## Al11As6Te31Se52 glass
ML-r²SCAN+D3 results
remark: a learned potential made the glass
formation energy per atom (ΔEf): -0.1 eV per atom

## Si0.59Al0.34Y0.07O1.032N0.508 glass
ML-r2SCAN results
remark: a learned potential made the glass
formation energy per atom (ΔEf): -2.4 eV per atom

## Si0.45Ta0.28Al0.27O1.559N0.297 glass
ML-r2SCAN results
remark: a learned potential made the glass
formation energy per atom (ΔEf): -2.6 eV per atom

## amorphous Sb25Si16Se44S15
ML-r²SCAN+D3 results
remark: a learned potential made the glass
formation energy per atom (ΔEf): -0.3 eV per atom

## Ge14As21Se65 glass
ML-r²SCAN+D3 results
remark: a learned potential made the glass
formation energy per atom (ΔEf): -0.1 eV per atom

## Ga17Te27Se56 glass
ML-r²SCAN+D3 results
remark: a learned potential made the glass
formation energy per atom (ΔEf): -0.2 eV per atom

## amorphous As70Al30 oxynitride with 27% N
ML-r2SCAN results
remark: a learned potential made the glass
formation energy per atom (ΔEf): -1.8 eV per atom

## Al19Ge11As38Se32 glass
ML-r²SCAN+D3 results
remark: a learned potential made the glass
formation energy per atom (ΔEf): -0.4 eV per atom

## Si8Sb19Te48Se25 glass
ML-r²SCAN+D3 results
remark: a learned potential made the glass
formation energy per atom (ΔEf): -0.1 eV per atom

## Si12As16Te47Se25 glass
ML-r²SCAN+D3 results
remark: a learned potential made the glass
formation energy per atom (ΔEf): 0.0 eV per atom

## Si0.44Al0.3Y0.26O0.914N0.537 glass
ML-r2SCAN results
remark: a learned potential made the glass
formation energy per atom (ΔEf): -2.5 eV per atom

## Mg0.65Si0.35O0.791N0.372 glass
ML-r2SCAN results
remark: a learned potential made the glass
formation energy per atom (ΔEf): -2.3 eV per atom

## amorphous Ge43Al42Sc15 oxynitride with 23% N
ML-r2SCAN results
remark: a learned potential made the glass
formation energy per atom (ΔEf): -2.3 eV per atom

## Si0.83Sc0.11Mg0.06O1.49N0.263 glass
ML-r2SCAN results
remark: a learned potential made the glass
formation energy per atom (ΔEf): -2.7 eV per atom

## amorphous Si53Al29Y18 oxynitride with 29% N
ML-r2SCAN results
remark: a learned potential made the glass
formation energy per atom (ΔEf): -2.5 eV per atom

## 47.2Ta2O5·42.5SiO2·10.2Y2O3 glass
ML-r2SCAN results
remark: a learned potential made the glass
formation energy per atom (ΔEf): -3.0 eV per atom